1. glassy Mg18.7Si18.3Ti1.6Al1.2O60.2: ML-r2SCAN (remark: a learned potential made the glass) energy of formation per atom -2.94 eV atom⁻¹
2. glassy IGZO (In:Zn:Ga = 56:27:17): ML-r2SCAN (remark: a learned potential made the glass) low-frequency dielectric constant 14.7
3. BeAu on Ga2AsSb(110): ML-r2SCAN areal energy density of the interface 0.65 J/m2
4. Ge4TeO3 in Pnma: ML-r²SCAN+rVV10 κL (avg., isotopically pure, 300 K, r2SCAN-BTE) 2.45 W/mK
5. carbon in P63/mmc, isolated S impurity: ML-r²SCAN+rVV10 solution enthalpy referenced to the pure solute element 4.54 eV
6. RbSrLa(PO4)2 in P64: ML-PBEsol K0 77 GPa
7. glassy Ba21.1Si11.9B5.7Na5.3O56: ML-r²SCAN+rVV10 (remark: a learned potential made the glass) tensile modulus 45.8 GPa
8. melt-quenched amorphous tungsten-boron (86 at.% W and 14 at.% B): ML-r²SCAN+rVV10 (remark: a learned potential made the glass) tensile modulus 247 GPa
9. TaWPd6 in Pmm2, (W_Pd + Pd_W) defect complex, charge: 0: ML-r2SCAN swap energy ΔE_swap for two nearby atoms 1.22 eV
10. Ba5MnI5 in C2/m: ML-r²SCAN+rVV10 ħω_p 0.98 eV
11. Ru3AlSn in R-3m: ML-HSE06 predicted Eg 0.00 eV
12. Pt3Ag2 in Pnma, (011) facet: ML-r2SCAN E_surf 1.38 J/m2
13. CaPd2Ga in Fm-3m, (110) facet: an ML model of the study of adsorption in HSE06 (starting from r²SCAN's structures) HSE06 adsorption energy of H -0.53 eV
14. Ti2GaC(0001) (P63/mmc) contact to Al2O3(100) (C2/m), lattice match 2: ML-r²SCAN+rVV10 with HSE06 band edges (remark: this method failed a lab check) electron barrier height 1.48 eV
15. glassy Ti24.7La5.5Si4.1O65.8: ML-r2SCAN (remark: a learned potential made the glass) low-frequency dielectric constant 24.5
16. RbBaBP2O8 in Cc: ML-r2SCAN effective mass of electrons 0.53 m0
17. La3BiTe6 in Cmc21: ML-r2SCAN clamped-ion permittivity ε∞ computed with the r2SCAN functional 10.5
18. C5H4 in P1: ML-r2SCAN mh 4.2 m0
19. CaPtGe2 in Cmcm: ML-r2SCAN ħω_p 4.84 eV
20. zinc metaphosphate in C2/m, (11-2) facet: ML-r2SCAN adsorption energy E_ads of H at the r2SCAN level 1.06 eV
21. amorphous Al47Ta32Si21 oxide: ML-r2SCAN (remark: a learned potential made the glass) energy of formation per atom -3.00 eV atom⁻¹
22. BeGeAs2 in I-42d, (101) facet: ML-r2SCAN E_surf 1.02 J/m2
23. AgMg(110) coating on BaWO4(001) (scheelite structure): ML-r²SCAN+rVV10 with HSE06 band edges electron barrier height 1.31 eV
24. Fm-3m Cs2GeF6(110) on I-42d CdSnP2(101): ML-r²SCAN+rVV10 (remark: this method failed a lab check) work of separation (WoS) 0.27 J/m2